Surrogate-model predictions

At the estimated HSE06 level, Ge on B's site next to Si on N's site in h-BN [P63/mmc] (remark: shallow levels aren't counted) shows an acceptor ionization energy (0/−) of 4.53 eV.

According to surrogate HSE06, As on O's site next to Li on Hf's site in monoclinic HfO2 [P21/c] has an association energy (energy released on pairing) for neutral defects of 6.41 eV.

According to ML-predicted HSE06, the Al$_\text{Si}$–Pd$_\text{C}$ center in beta-SiC (remark: shallow levels aren't counted) has a (3+/2+) CTL above the VBM of 0.21 eV.

According to surrogate HSE06, Ge hopping between interstitial positions in cuprite Cu$_2$O (charge state 0) has a migration barrier of 0.48 eV.

At the estimated HSE06 level, Re on Hf's site next to Sb on Hf's site in HfZrO4 [Pc] (an ordered alloy) (remark: shallow levels aren't counted) shows a (3−/4−) CTL below the CBM of 0.39 eV.

At the ML-estimated HSE06 level, Cl on O's site next to Sn on Al's site in alpha-Al2O3 [R-3c] shows an association energy (energy released on pairing) for Cl$_\text{O}^{•}$ + Sn$_\text{Al}^{•}$ ⇌ (Cl$_\text{O}$–Sn$_\text{Al}$)$^{••}$ of -0.41 eV.